Task: estimate the ML-r²SCAN+rVV10 result for BaMg2Te3S6 (P21/m) (at 300 kelvin).
Answer: phonon thermal conductivity κph in grains of size 100 nm 0.83 W/(m·K)

Q: What does ML-r²SCAN give for Li2CO2 (I4/mmm) (at 300 kelvin)?
A: The volumetric heat capacity at constant volume is 2.62 MJ/(m³ K).

Task: estimate the ML-r²SCAN result for HfMn4B2 (Cmmm).
Answer: absorptive part ε2 of the interband dielectric function averaged from 800 to 2500 nm 38.7

Q: What does ML-r²SCAN + spin-orbit coupling give for Mg2Ge3O8 (P63mc)?
A: The conduction-band spin splitting is 0.0 meV.